Learned estimates of DFT results for known or invented materials.

Formula, Symmetry, Method, Total IR intensity [km/mol]
AgBi2F12, P-1, ML-r²SCAN+rVV10 and HSE06, 2832
LiSeO3F, C2/m, ML-r²SCAN+rVV10 and r²SCAN, 1978
SnGeSi2, "I-42d, tetragonal", ML-r2SCAN, 46
Zn2AsBrO7, "Pc, monoclinic", ML-r2SCAN, 5808
orthorhombic RbH2AsO4, -, ML-r2SCAN, 9526
Ag3TiF7, "Cm, monoclinic", ML-r2SCAN, 3862
arsenic, "P-1, triclinic", ML-r²SCAN+rVV10 and r²SCAN, 53
SrGe2O5, Cmce, ML-r2SCAN, 5340
InMo2PbAu8O13, "C2/c, monoclinic", ML-r²SCAN+U and PBEsol+U, 13233
Ga4B2O9, "Pbam, orthorhombic", ML-r2SCAN, 12232
MgErAgSe3, "Cmcm, orthorhombic", ML-r²SCAN+rVV10 and r²SCAN, 1708
WSiS4, Cmm2, ML-r²SCAN+rVV10 and r²SCAN, 434
Bi2ZnMnO6, "P2_1/c, monoclinic", ML-r²SCAN+U and HSE06, 10936
Ho(OsO3)Cl, "P1, triclinic", ML-r2SCAN, 4725
BaInGa3Se7, "Pcca, orthorhombic", ML-r2SCAN, 2457
Pr2PuS5, "Pnma, orthorhombic", ML-r2SCAN, 4103
LiTl3In2O6, P3, ML-r2SCAN, 9287
K2Cu2GeO4, "P2/c, monoclinic", ML-r2SCAN, 2946
BaCo3P2O8(OH)2, "Cm, monoclinic", ML-r²SCAN+U and HSE06, 12950
Sr2Ta3V3Ag4O18, "P1, triclinic", ML-r²SCAN+U and HSE06, 43902
CuVN2, "R-3m, rhombohedral", ML-r2SCAN, 8359
K2LiGaP2, Ibam, ML-r²SCAN+rVV10 and r²SCAN, 2253
Ba2PtTiO6, "I4/m, tetragonal", ML-r2SCAN, 15041
InWO4Cl, "P-1, triclinic", ML-r2SCAN, 4597
Gd3(BO3)Se3, "P-1, triclinic", ML-r²SCAN and PBEsol, 7967
Si3H3RbO3, "P2_1/c, monoclinic", ML-r²SCAN+rVV10 and r²SCAN, 4839
Ca5In2Si3O14, "C2/c, monoclinic", ML-r2SCAN, 16289
Rb3Ca2Cl7, I4/mmm, ML-r²SCAN+rVV10 and r²SCAN, 1897
Cs2Ba3P4O15, "P1, triclinic", ML-r2SCAN, 13367
BaCa2MnPHF4, R3m, ML-r²SCAN and HSE06, 5232
WHfS4, "P-6m2, hexagonal", ML-r²SCAN+rVV10 and r²SCAN, 159